Estimated by a model fitted to DFT

zircon-type HfSiO4, nearest-neighbour configuration of substitutional Y on the Hf site and one K atom in place of a host Si atom by surrogate HSE06 (remark: shallow levels aren't counted) => energy of the +1/0 transition above the valence band top 0.83 eV
zinc-blende InP, Si_P-Mn_i pair by ML-HSE06 (remark: shallow levels aren't counted) => +1/0 thermodynamic level (from VBM) 0.85 eV
α-Al2O3, P-on-O substitution paired with one O atom in an interstitial position at nearest-neighbour distance by estimated HSE06 (remark: shallow levels aren't counted) => ε(+4/+3) referenced to the valence band edge 0.69 eV
ZnTe (space group F-43m), complex of sulfur replacing a tellurium atom and the zinc vacancy by surrogate HSE06 => binding energy (positive if they attract) (S_Te(0) + v_Zn(-1) → S_Te–v_Zn(-1)) 0.24 eV
HfO2, interstitial W [+3], polar orthorhombic by ML-HSE06 => hopping barrier for long-range diffusion 3.14 eV
SiC, diffusing Fe interstitials with charge +1, 3C by estimated HSE06 => hopping barrier for long-range diffusion 2.18 eV
anatase TiO2, vacancy left by a missing O atom immediately neighbouring a single S atom replacing O by surrogate HSE06 (remark: shallow levels aren't counted) => +8/+6 ionization level above the VBM 1.62 eV
wurtzite GaN, N atom at an interstitial site beside a Ga_i interstitial by ML-HSE06 => neutral complex dissociation energy 3.03 eV
bixbyite Y2O3, Se interstitial, q = -2 by ML-estimated r2SCAN => activation energy for migration 1.59 eV
Hf0.5Zr0.5O2 in hafnia's polar orthorhombic form, with Hf and Zr in alternate (001) planes, first-neighbour pair formed by Ca at a site normally held by Hf and the Hf monovacancy by surrogate HSE06 => neutral-state association energy 1.38 eV
zinc-blende GaP (space group F-43m), W at a site normally held by Ga adjacent to the La-on-Ga substitution by ML-predicted HSE06 (remark: shallow levels aren't counted) => transition level for +2/+1 relative to the VBM 0.57 eV
zinc-blende ZnS, vacancy-mediated W_Zn (V_Zn partner) in charge state -2 by estimated r2SCAN => migration barrier 1.7 eV
alpha-BeO, Zn-on-Be substitution immediately neighbouring the Ag-on-Be substitution by ML-predicted HSE06 => binding energy when E_F lies at the conduction band's bottom -0.73 eV
monoclinic ZrO2 (space group P21/c), single Zr vacancy paired with an extra C atom between lattice sites at nearest-neighbour distance by ML-predicted HSE06 (remark: shallow levels aren't counted) => 0/-2 charge-state transition energy above the VBM 3.51 eV
zinc-blende CdTe, Ni on Cd's site next to Ti on Cd's site by ML-estimated HSE06 => binding energy (positive if they attract) (Fermi level at the valence band's top) -0.06 eV
β-Si3N4, Mn interstitial in charge state +1 by ML-r2SCAN => diffusion barrier 0.17 eV
2H-AlN, Y atom occupying an Al site paired with a Co_i interstitial by ML-HSE06 => binding energy (Fermi level at the valence band's top) 0.18 eV
ZrN, Pd_Zr–V_Zr pair, rock-salt by ML-r2SCAN => migration barrier 3.02 eV
GeO2 (space group P42/mnm), interstitial Al atoms with charge +1, rutile by estimated r2SCAN => migration enthalpy 1.67 eV
rock-salt MgO, K_i defect next to the Ga-on-O substitution by ML-predicted HSE06 (remark: shallow levels aren't counted) => ε(+2/+1) above the valence band maximum 2.76 eV
C (space group Fd-3m), Ag on C's site next to Ga on C's site by ML-estimated HSE06 (remark: shallow levels aren't counted) => transition level above valence band (-1/-2) 3.26 eV
beta-Ga2O3 (space group C2/m), interstitial F next to interstitial F by ML-estimated HSE06 => binding energy (positive if they attract) (Fermi level at the conduction band's bottom) 0.06 eV
TiN (space group Fm-3m), migration of interstitial He, rock-salt by surrogate r2SCAN => kinetic barrier to long-range diffusion 0.69 eV
diamond cubic Si, Sb_Si-Na_i pair by ML-estimated HSE06 => complex binding energy for total charge +2 -0.39 eV
germanium, substitutional Te on the Ge site in the first coordination shell of In at a site normally held by Ge by ML-estimated HSE06 => binding energy associated with In_Ge(-1) + Te_Ge(+2) → In_Ge–Te_Ge(+1) 0.89 eV
In0.5Ga0.5As, with In and Ga in alternate (001) planes (the real alloy is mostly random), 1NN complex of a single Br atom replacing As with the C_Ga substitutional defect by estimated HSE06 => neutral complex dissociation energy 0.27 eV
fcc Cu, vacancy-mediated Y_Cu (V_Cu partner) by surrogate r2SCAN => migration enthalpy 1.11 eV
tetragonal SrTiO3, nearest-neighbour pair of Fe at a site normally held by Ti and substitutional Sc on the Sr site by ML-predicted HSE06 => binding energy with the Fermi level at mid-gap 0 eV
bulk hexagonal BN, Cr_int(+2) by surrogate r2SCAN => kinetic barrier to long-range diffusion 0.46 eV
hexagonal La2O3, extra, interstitial oxygen atom beside carbon substituting for lanthanum by surrogate HSE06 => association energy for C_La(-3) + O_i(-2) → C_La–O_i(-5) 0.11 eV
bixbyite In2O3, interstitial Na as a nearest neighbour of Ni at an interstitial site by estimated HSE06 => binding energy (positive if they attract) (between neutral defects) 0.13 eV
cuprite Cu2O, W on the Cu sublattice and a vacancy left by a missing O atom side by side by surrogate HSE06 => binding energy (positive if they attract) (Fermi level at the conduction band's bottom) 0.28 eV